# Surrogate-model predictions for known or invented materials (not simulated directly)

Calculations on Ba1 Ni1 O2 (#152) with ML-PBE0 yield a static dielectric constant of 13.8.

With ML-r2SCAN+rVV10, we obtain for Pnna GeAsSe(001) on Pn-3m SiC2N4(100) (remark: this method failed a lab check) a work of separation of 0.34 J/m².

Calculations on Ge2 Sn3(0001) surface (#166) with ML-r2SCAN+rVV10 yield a work function of 4.48 eV.

Calculations on Cs1 Dy1 Te3 Zn1 (#63) with ML-r2SCAN and r2SCAN+rVV10 yield a static dielectric constant of 11.5.

Calculations on Cl8 Ge2 Rb1 V1 (#2) with ML-r2SCAN+U+rVV10 and HSE06 yield an electronic permittivity of 3.50.

Calculations on Ba13 S6 Se7 (#173) with ML-HSE06 hybrid DFT yield an estimated band gap of 2.98 eV.

Calculations on O4 Ru2 Sr1 (#80) with ML-r2SCAN meta-GGA yield a mean electron effective mass of 6.9 m_e.

Calculations on CuPd(110) on ScN(001) (rock salt structure) with ML-r2SCAN+rVV10 (remark: this method failed a lab check) yield a work of separation of 1.93 J/m².

Calculations on Ca on Sc's site in ScN (Fm-3m) (in the growth that favours it most) with ML-r2SCAN with HSE06 band edges (remark: further charges may be stable) yield a formation energy with Fermi level in mid gap of 1.18 eV.

With ML-r2SCAN+rVV10 with HSE06 band edges, we obtain for the Ta2Si(101)/hexagonal CdSe(10-10) interface (remark: this method failed a lab check) an electron barrier of -0.07 eV.

Calculations on Cs2KCuF6 (Fm-3m) with ML-r2SCAN meta-GGA (remark: without LO-TO splitting) yield a highest zone-center phonon frequency of 497 cm-1.

Calculations on NaLiZn3SiSn (R-3) with ML-r2SCAN meta-GGA yield a formation energy of -0.13 eV/atom.

Calculations on B11 H18 Mg1 O2 (#2) with ML-r2SCAN+rVV10 yield a hole mass of 13.1 m_e.

With ML-r2SCAN with hybrid band edges, we obtain for amorphous Ga0.8Sn0.2O1.37N0.15 on 4H-SiC (remark: a learned potential made the glass; this method failed a lab check) an electron barrier of -1.53 eV.

With ML-HSE06 with spin–orbit coupling, we obtain for In0.6875Ga0.3125As0.5625P0.4375/Hg0.5Zn0.5S0.3125Se0.6875 on InP(001) (remark: this method failed a lab check) a hole barrier from the first layer into the second of 0.39 eV.

With ML-r2SCAN meta-GGA, we obtain for a neutral vacancy on the Ir sublattice (VIr) in B3 Ba1 Ir5 (#8) (under iridium-rich conditions) a formation energy of 1.58 eV.

With ML-HSE06 hybrid DFT, we obtain for Sr2In2S5 (P-3m1) an estimated band gap of 1.41 eV.

Calculations on Cs2 Pd3 Te4(0 0 1) surface (#69) with ML-r2SCAN+rVV10 yield an ionization energy of 3.53 eV.

Calculations on O13 Pb3 Se3 Ta1 Tb1 (#4) with ML-r2SCAN meta-GGA (remark: without LO-TO splitting) yield a highest zone-center phonon frequency of 864 cm-1.

Calculations on amorphous Si58Cu40Ge2 oxide with ML-r2SCAN with HSE06's shift (remark: a learned potential made the glass; this method failed a lab check) yield an estimated Tauc gap of 4.41 eV.

With ML-r2SCAN+U, we obtain for Ca4MoIr2WO12 (P21/c) (at 300 K) an isotopically pure lattice thermal conductivity of 5.8 W/(m K).

Calculations on substitutional Fe on the Hf site (FeHf) in Hf3 O8 Zr1 (#2) with ML-r2SCAN with HSE06 band edges (remark: further charges may be stable) yield a transition level above valence band (0/-1) of 1.16 eV.

Calculations on Cu6 P2 Sr1(0 0 1) surface (#123) with ML-RPBE yield an adsorption energy of H by RPBE of 0.26 eV.

Calculations on Cu1 Ir2 Mn1 Sn1 W2 (#156) with ML-r2SCAN meta-GGA yield a plasma frequency of 2.68 eV.